Estimates for ideal, clean interfaces

We ran estimated r2SCAN+rVV10 on LaPb3(110) (Pm-3m) on a Ca(110) (Fm-3m) substrate and found that its ideal work of separation (W_sep) is 1.75 J m-2.
When NiAl(110) on MoB(112) (α-MoB structure) is calculated with estimated r2SCAN+rVV10 (remark: this method has passed no lab check, and failed one on pairs that react), the separation work is 3.49 J m-2.
When CoSi2(111) (Fm-3m) on an In(110) (I4/mmm) substrate is calculated with estimated r2SCAN+rVV10, the ideal work of separation (W_sep) is 1.86 J m-2.
We ran estimated r2SCAN+rVV10 on Rh2P(100) (Fm-3m) on an In4Se3(010) (Pnnm) substrate (remark: this method failed a lab check: work of separation) and found that its ideal work of separation (W_sep) is 1.38 J m-2.
We ran estimated r2SCAN+rVV10 on CuAu(101) deposited on ZrO2(001) (baddeleyite structure) (remark: this method failed a lab check: a work of adhesion's change between two substrates) and found that its separation work is 1.05 J m-2.
We ran estimated r2SCAN+rVV10 on Fm-3m BaTe(100) on Cmcm CaSO4(010) and found that its ideal work of separation (W_sep) is 0.61 J m-2.
When Ni2Si(101) (Pnma) on a Ge4As2Te7(0001) (R-3m) substrate is calculated with estimated r2SCAN+rVV10 (remark: this method failed a lab check: work of separation), the ideal work of separation (W_sep) is 1.35 J m-2.
When Ti3AlN(110) (Pm-3m) on a Bi(0001) (R-3m) substrate is calculated with estimated r2SCAN+rVV10, the ideal work of separation (W_sep) is 2.42 J m-2.
We ran estimated r2SCAN+rVV10 on HoTl(110) (Pm-3m) on an Au(110) (Fm-3m) substrate and found that its ideal work of separation (W_sep) is 2.85 J m-2.
When ScPt(110) (Pm-3m) on a PrBr3(10-10) (P63/m) substrate is calculated with estimated r2SCAN+rVV10 (remark: this method failed a lab check: work of separation), the ideal work of separation (W_sep) is 0.62 J m-2.
We ran estimated r2SCAN+rVV10 on HfO2(110) (Fm-3m) on a SrZrO3(110) (Pm-3m) substrate and found that its ideal work of separation (W_sep) is 1.75 J m-2.
When Re(0001) (P63/mmc) on an In(110) (I4/mmm) substrate is calculated with estimated r2SCAN+rVV10, the ideal work of separation (W_sep) is 2.72 J m-2.
When P4/mmm MnIr(101) on Cmcm ZrGe2(010) is calculated with estimated r2SCAN+rVV10, the ideal work of separation (W_sep) is 3.59 J m-2.
We ran estimated r2SCAN+rVV10 on Nb(110) deposited on Ti-terminated Ti3SiC2(0001) (312 MAX structure) (remark: this method has passed no lab check, and failed one on pairs that react) and found that its separation work is 4.44 J m-2.
We ran estimated r2SCAN+rVV10 on LaPb3(111) (Pm-3m) on an Al(111) (Fm-3m) substrate and found that its ideal work of separation (W_sep) is 1.33 J m-2.
When NbAs(101) (I41md) on a LaPd3(111) (Pm-3m) substrate is calculated with estimated r2SCAN+rVV10, the ideal work of separation (W_sep) is 2.19 J m-2.
When Ta(100) (Im-3m) on a Lu2O3(100) (Ia-3) substrate is calculated with estimated r2SCAN+rVV10 (remark: this method failed a lab check: work of separation), the ideal work of separation (W_sep) is 1.57 J m-2.
We ran estimated r2SCAN+rVV10 on P4132 Ta3Al2C(110) on P63/m Nb3Se4(10-10) and found that its ideal work of separation (W_sep) is 2.34 J m-2.
We ran estimated r2SCAN+rVV10 on Sb(0001) (R-3m) on a SrZn2As2(0001) (P-3m1) substrate (remark: this method failed a lab check: work of separation) and found that its ideal work of separation (W_sep) is 0.68 J m-2.
We ran estimated r2SCAN+rVV10 on HfH2(101) (I4/mmm) on a RbLaO2(0001) (R-3m) substrate (remark: this method failed a lab check: work of separation) and found that its ideal work of separation (W_sep) is 0.22 J m-2.
When Nb(100) (Im-3m) on a Ni(111) (Fm-3m) substrate is calculated with estimated r2SCAN+rVV10, the ideal work of separation (W_sep) is 4.25 J m-2.
We ran estimated r2SCAN+rVV10 on Im-3m Fe(110) on P3121 IrGe4(10-11) and found that its ideal work of separation (W_sep) is 3.37 J m-2.
We ran estimated r2SCAN+rVV10 on Nb3Se4(10-10) (P63/m) on a HfO2(110) (Pca21) substrate (remark: this method failed a lab check: work of separation) and found that its ideal work of separation (W_sep) is 1.66 J m-2.
When RbDyO2(10-14) (R-3m) on a CuInSe2(101) (I-42d) substrate is calculated with estimated r2SCAN+rVV10, the ideal work of separation (W_sep) is 0.56 J m-2.